Surrogate-model predictions

Formula & Method & Remark & Ideal work of separation [J/m2] \\
\hline
IrSi(010) on top of rhombohedral MoS$_2$(0001) & estimated r2SCAN+rVV10 & this method failed a lab check: work of separation & 1.48 \\